A fitted model's guesses for known or invented materials (not calculations):

Calculations on tetragonal Y2Cu3PdAl4 [P-4m2] with ML-r2SCAN yield a reflectance (dip in reflectance) of 34.3 %.
Calculations on cubic HfRuPdIn [F-43m] with ML-r2SCAN yield a reflectance (dip in reflectance) of 39.8 %.
Calculations on orthorhombic La3Cu3Si2 [Cmcm] with ML-r2SCAN yield a reflectance (dip in reflectance) of 43.7 %.
With ML-r2SCAN, we obtain for hexagonal MnCo6Sr [P-6m2] a reflectance (dip in reflectance) of 54.4 %.
Calculations on TiIrCu [P63/mmc] with ML-r2SCAN yield a reflectance (dip in reflectance) of 52.4 %.
Calculations on monoclinic TlOsOCl4 [C2/m] with ML-r2SCAN+rVV10 yield a reflectance (dip in reflectance) of 15.9 %.
Calculations on tetragonal Ba2MgPt4Sb3 [P-4m2] with ML-r2SCAN yield a reflectance (dip in reflectance) of 35.9 %.
Calculations on tetragonal LaAu4Sc8Sn [I4/mmm] with ML-r2SCAN yield a reflectance (dip in reflectance) of 40.3 %.
Calculations on tetragonal CrPr2Ir [I-4m2] with ML-r2SCAN yield a reflectance (dip in reflectance) of 48.0 %.
With ML-r2SCAN, we obtain for orthorhombic La2Ni13Sn4Pd2 [Immm] a reflectance (dip in reflectance) of 47.2 %.
Calculations on tetragonal Ca5Fe2Zn [I4/mcm] with ML-r2SCAN yield a reflectance (dip in reflectance) of 55.4 %.
With ML-r2SCAN, we obtain for tetragonal ScMgBa [I4mm] a reflectance (dip in reflectance) of 48.1 %.